According to ML-HSE06 hybrid DFT, a-Ge–As–Sb–Te (41 at.% Ge, 8 at.% As, 18 at.% Sb and 33 at.% Te) (remark: a learned potential made the glass) has an estimated Eg excluding tail states of 1.23 eV.
According to ML-r²SCAN+rVV10 with HSE06 band edges, PbI2 monolayer supported on ZrSiS (remark: this method failed a lab check) has a ΦBn of 0.59 eV.
At the ML-r2SCAN meta-GGA level, a dilute Mn solute in Re (P63/mmc) shows an impurity solution energy relative to its pure element of 0.22 eV.
At the ML-r2SCAN meta-GGA level, Li2ScAlS4 (C2, #5) shows a high-frequency dielectric constant ε∞ (r2SCAN) of 5.88.
At the ML-r2SCAN meta-GGA level, Ra2Ca6Nb4GaCo3O24 (P-1, #2) shows a formation energy of -2.78 eV atom⁻¹.
According to ML-r2SCAN meta-GGA, Fe2MoMn3 (P4/mmm, #123) has an estimated band-gap energy of 0.00 eV.
At the ML-r²SCAN+rVV10 level, LaAs3S6 (P-1) shows an estimated band-gap energy of 1.59 eV.
According to ML-r²SCAN+rVV10, C8H10FeO4 (P-1, #2) (remark: without LO-TO splitting) has a highest-frequency Γ mode without LO–TO splitting of 3237 1/cm.